At the ML-r2SCAN+rVV10 with HSE06 band edges level, Ru(0001) on Sr-ended SrSnO3(010) (orthorhombic perovskite structure) shows an electron barrier of 0.42 eV.
According to ML-r²SCAN, PtIn2/α-Ga2O3(0001) has an interface energy of 1.39 J/m².